Machine-learning estimates, not calculations

Within ML-estimated r2SCAN+rVV10, tetragonal TiGa3(001) covered by face-centered cubic Au(111) is found to have a work of separation of 2.77 J/m².